{"formula": "HfSi3O8", "sg": "P1", "case": "O migration by the vacancy mechanism, charge: -2, path: the easiest", "xc": "ML-HSE06 on a learned potential's paths", "migration energy [eV]": 1.0}
{"formula": "TiRu3C", "sg": "Pm-3m", "case": "Va(C) migration, path: the easiest", "xc": "ML-r2SCAN on a learned potential's paths", "migration energy [eV]": 3.6}
{"formula": "CaScCuTe2S", "sg": "Cmcm", "case": "Cu hopping between interstitial positions, ion charge: 1, path: the easiest", "xc": "ML-HSE06 on a learned potential's paths", "migration energy [eV]": 0.3}
{"formula": "tantala", "sg": "C2/c", "case": "Va(O) migration, ion charge: -2, path: the easiest", "xc": "ML-HSE06 on a learned potential's paths", "migration energy [eV]": 1.3}
{"formula": "SSn7O16", "sg": "Immm", "case": "O migration by the vacancy mechanism, charge: -2, path: the easiest", "xc": "ML-HSE06 on a learned potential's paths", "migration energy [eV]": 1.2}
{"formula": "Cd3Te2S", "sg": "P3m1", "case": "Te hopping between interstitial positions, ion charge: 1, path: the easiest", "xc": "ML-HSE06 on a learned potential's paths", "migration energy [eV]": 0.3}
{"formula": "GeMoO5", "sg": "Pnma", "case": "Va(Ge) migration, ion charge: 3, path: the easiest", "xc": "ML-r2SCAN on a learned potential's paths", "migration energy [eV]": 1.8}
{"formula": "C15H8N2OS", "sg": "P21", "case": "Va(N) migration, ion charge: 2, path: the easiest", "xc": "ML-r2SCAN+rVV10 on a learned potential's paths", "migration energy [eV]": 1.1}
{"formula": "MgHgSn", "sg": "P63mc", "case": "Mg hopping between interstitial positions, path: the easiest", "xc": "ML-r2SCAN on a learned potential's paths", "migration energy [eV]": 0.3}
{"formula": "Ba4TeSeS2", "sg": "P2/m", "case": "S hopping between interstitial positions, ion charge: -2, path: the easiest", "xc": "ML-r2SCAN+rVV10 on a learned potential's paths", "migration energy [eV]": 0.6}
{"formula": "NaMn3CrSe5", "sg": "Ama2", "case": "Cr migration by the vacancy mechanism, charge: 1, path: the easiest", "xc": "ML-r2SCAN on a learned potential's paths", "migration energy [eV]": 1.1}
{"formula": "Sn3Ge3Se4S2", "sg": "P21/c", "case": "Sn hopping between interstitial positions, ion charge: 2, path: the easiest", "xc": "ML-HSE06 on a learned potential's paths", "migration energy [eV]": 0.4}
{"formula": "Sc5C2", "sg": "R-3m", "case": "Va(Sc) migration, path: the easiest", "xc": "ML-r2SCAN on a learned potential's paths", "migration energy [eV]": 1.2}
{"formula": "BaZn7Te4Se4", "sg": "C2", "case": "Zn migration by the interstitial mechanism, charge: 2, path: the easiest", "xc": "ML-HSE06 on a learned potential's paths", "migration energy [eV]": 0.5}
{"formula": "Rb6MgO4", "sg": "P63mc", "case": "Mg hopping between interstitial positions, ion charge: 1, path: the easiest", "xc": "ML-r2SCAN on a learned potential's paths", "migration energy [eV]": 0.9}
{"formula": "LuY3O6", "sg": "Ia-3", "case": "Va(O) migration, ion charge: -2, path: the easiest", "xc": "ML-HSE06 on a learned potential's paths", "migration energy [eV]": 0.9}
{"formula": "CuInCr4S8", "sg": "F-43m", "case": "In hopping between interstitial positions, ion charge: 1, path: the easiest", "xc": "ML-HSE06 on a learned potential's paths", "migration energy [eV]": 0.7}
{"formula": "barium molybdate", "sg": "I41/a", "case": "Ba hopping between interstitial positions, ion charge: 2, path: the easiest", "xc": "ML-HSE06 on a learned potential's paths", "migration energy [eV]": 0.2}
{"formula": "Y6WO12", "sg": "R-3", "case": "Y migration by the vacancy mechanism, charge: 3, path: the easiest", "xc": "ML-r2SCAN on a learned potential's paths", "migration energy [eV]": 2.7}
{"formula": "BeNb2O6", "sg": "C2/c", "case": "Va(O) migration, ion charge: -2, path: the easiest", "xc": "ML-r2SCAN on a learned potential's paths", "migration energy [eV]": 0.8}
{"formula": "Cr2Po3", "sg": "R-3m", "case": "Cr migration by the vacancy mechanism, charge: 3, path: the easiest", "xc": "ML-r2SCAN+rVV10 on a learned potential's paths", "migration energy [eV]": 1.3}
{"formula": "yttrium ruthenate", "sg": "Fd-3m", "case": "Va(O) migration, ion charge: -2, path: the easiest", "xc": "ML-HSE06 on a learned potential's paths", "migration energy [eV]": 0.7}
{"formula": "Ba6ScCr(BO3)6", "sg": "R-3", "case": "Va(Ba) migration, ion charge: 2, path: the easiest", "xc": "ML-r2SCAN+U on a learned potential's paths", "migration energy [eV]": 1.8}
{"formula": "Pb2Sn3O8", "sg": "C2/m", "case": "Va(O) migration, ion charge: -2, path: the easiest", "xc": "ML-r2SCAN+rVV10 on a learned potential's paths", "migration energy [eV]": 0.8}
{"formula": "C8H16Ba2O14", "sg": "P-1", "case": "H migration by the vacancy mechanism, charge: 3, path: the easiest", "xc": "ML-r2SCAN on a learned potential's paths", "migration energy [eV]": 0.6}
{"formula": "GdVO4", "sg": "I41/amd", "case": "Gd migration by the vacancy mechanism, charge: 3, path: the easiest", "xc": "ML-HSE06 on a learned potential's paths", "migration energy [eV]": 2.4}
{"formula": "ZnCdO2", "sg": "Fm-3m", "case": "Cd migration by the vacancy mechanism, charge: 2, path: the easiest", "xc": "ML-HSE06 on a learned potential's paths", "migration energy [eV]": 0.9}
{"formula": "ZrGe2IBr5", "sg": "P4/m", "case": "Br hopping between interstitial positions, ion charge: -1, path: the easiest", "xc": "ML-r2SCAN+rVV10 on a learned potential's paths", "migration energy [eV]": 0.3}
{"formula": "CaNi2F6", "sg": "Pbcn", "case": "F migration by the vacancy mechanism, charge: -1, path: the easiest", "xc": "ML-r2SCAN on a learned potential's paths", "migration energy [eV]": 0.4}
{"formula": "Ca2PdZrO6", "sg": "P21/c", "case": "O migration by the vacancy mechanism, charge: -2, path: the easiest", "xc": "ML-HSE06 on a learned potential's paths", "migration energy [eV]": 1.1}
{"formula": "La2SbSe", "sg": "R-3m", "case": "Se migration by the vacancy mechanism, path: the easiest", "xc": "ML-r2SCAN on a learned potential's paths", "migration energy [eV]": 2.5}
{"formula": "Ba3GeO5", "sg": "I4/mcm", "case": "Va(Ba) migration, ion charge: 2, path: the easiest", "xc": "ML-r2SCAN on a learned potential's paths", "migration energy [eV]": 1.2}